Estimates from a network trained on simulations for real and hypothetical materials (not calculations)

ML-r2SCAN+rVV10 gives orthorhombic ordered AgI0.25Br0.75 (space group No. 65) a m_e* of 0.21 mₑ.
ML-r2SCAN meta-GGA predicts that Si2W4O17 (space group C2/m) has a modulus of rigidity (G) of 57 GPa.
ML-r2SCAN+rVV10 with HSE06 band edges gives NbB2(10-11) on a Si2N2O(110) substrate (remark: this method failed a lab check) an E_c − E_F at the interface of 3.9 eV.
ML-HSE06 hybrid DFT gives MgNiF4 (space group C2/c) a predicted bandgap energy of 6.3 eV.
ML-r2SCAN+rVV10 with HSE06 band edges gives Na(110) on fluorite-type SrF2(110) an E_c − E_F at the interface of 1.8 eV.
ML-r2SCAN meta-GGA predicts that rhombohedral Al12Ga (space group No. 166) (remark: without LO-TO splitting) has a highest-frequency Γ mode without LO–TO splitting of 363 1/cm.
ML-r2SCAN with HSE06 band edges predicts that the HfSi2/α-Ga2O3(0001) contact (remark: this method failed a lab check) has an E_c − E_F at the interface of 0.1 eV.
ML-r2SCAN+U predicts that monoclinic Fe2ZnAsS4 (space group No. 15) has a predicted bandgap energy of 0.0 eV.